{"formula": "rhombohedral ordered Na0.25Li0.75NbWSe6", "sg": "R3", "xc": "ML-r²SCAN", "me*[001] [m₀]": 3.5}
{"formula": "orthorhombic Ba(ZnO)2(PO4)2", "sg": "Fdd2", "xc": "ML-r2SCAN+U", "me*[001] [m₀]": 5.9}
{"formula": "orthorhombic Ca2Sb2O5", "sg": "Pnma", "xc": "ML-r²SCAN", "me*[001] [m₀]": 0.57}
{"formula": "rhombohedral Li3Na3SnBr8", "sg": "R-3m", "xc": "ML-r2SCAN+rVV10", "me*[001] [m₀]": 1.10}
{"formula": "orthorhombic MnSn2Cl6", "sg": "Pnnm", "xc": "ML-r²SCAN", "me*[001] [m₀]": 1.00}
{"formula": "Tl2CuPdF6", "sg": "C2/m", "xc": "ML-r²SCAN", "me*[001] [m₀]": 2.78}
{"formula": "RbGaAsH", "sg": "P3m1", "xc": "ML-r²SCAN", "me*[001] [m₀]": 0.39}
{"formula": "monoclinic C6H6NNaO3Te", "sg": "P21/c", "xc": "ML-r2SCAN+rVV10", "me*[001] [m₀]": 3.6}